Calculated results with some random noise added

With approximate r2SCAN, we obtain for the N interstitial [+3] in TiO2 (rutile) a rate-limiting migration barrier (in all three dimensions) of 0.71 eV.
Calculations on the V_In defect immediately neighbouring Te substituting for As in In0.5Ga0.5As, with In and Ga in alternate (001) planes (the real alloy is mostly random) with approximate HSE06 (remark: v_In can rearrange into a lower defect) yield a pair binding energy for a Fermi level at the valence band's top of 0.68 eV.
Calculations on a single N atom replacing O adjacent to Al at a site normally held by Si in zircon, ZrSiO4 with approximate HSE06 (remark: Al_Si–N_O(+6) has rearranged away from the named sites; Al_Si–N_O(+6) may not be converged; N_O(+5) can rearrange into a lower defect; N_O(+5) may not be converged; the host may rearrange around N_O(+5)) yield a charge-conserving binding energy for Al_Si(+1) + N_O(+5) → Al_Si–N_O(+6) of 5.74 eV.
With approximate HSE06, we obtain for interstitial H beside Al on the Si site in α-quartz SiO2 a Fermi-level-dependent binding energy at mid-gap of 1.8 eV.
Calculations on Nb on Hf's site in monoclinic HfO2 in P21/c with approximate HSE06 yield a thermodynamic charge transition level (+1/0) from the valence band of 3.75 eV.
Calculations on P on C's site next to interstitial C in 4H-SiC in P63mc with approximate HSE06 yield a binding energy (positive if they attract) (P_C(+1) + C_i(0) → P_C–C_i(+1)) of 0.44 eV.
With approximate HSE06, we obtain for Ta occupying one Hf site adjacent to substitutional La on the Hf site in Hf0.5Zr0.5O2 in hafnia's polar orthorhombic form, with Hf and Zr in alternate (001) planes (remark: some electrons of La_Hf–Ta_Hf(-3) may be the host's own) a binding energy (positive if they attract) (La_Hf(-1) + Ta_Hf(-2) → La_Hf–Ta_Hf(-3)) of 0.13 eV.
With approximate HSE06, we obtain for the nearest-neighbour configuration of the B_Si substitutional defect and the B-on-Si substitution in β-Si3N4 (remark: the host may rearrange around B_Si–B_Si(+1); the host may rearrange around B_Si–B_Si(0)) a transition level above valence band (+1/0) of 0.41 eV.
Calculations on P migration by the vacancy mechanism in GaAs in F-43m (zinc-blende, on As's site, paired with a vacancy of As, charge +1) with approximate HSE06 yield an activation energy for migration (in all three dimensions) of 2.66 eV.
Calculations on a complex of substitutional Zr on the Ga sublattice and an O atom at an interstitial site in β-Ga2O3 with approximate HSE06 yield a thermodynamic +2/+1 level above the valence band of 0.86 eV.
With approximate HSE06, we obtain for Sc_Zn + V_Zn complex in charge state -1 in ZnTe (zinc-blende) a migration barrier (in all three dimensions) of 1.67 eV.
With approximate HSE06, we obtain for the first-neighbour pair formed by Ge on the C sublattice and substitutional Sn on the C site in diamond (remark: Ge_C–Sn_C(0) may not be converged) a binding energy for Ge_C(0) + Sn_C(0) → Ge_C–Sn_C(0) of -3.56 eV.